Estimates for ideal, clean interfaces

- trigonal BaSb2O6(11-20)/tetragonal Ca4As2O(001): ML-predicted r2SCAN+rVV10 work of interfacial separation 1.3 J/m2
- hexagonal ZrNi3(0001)/cubic YIr2(111): ML-predicted r2SCAN+rVV10 work of interfacial separation 4.2 J/m2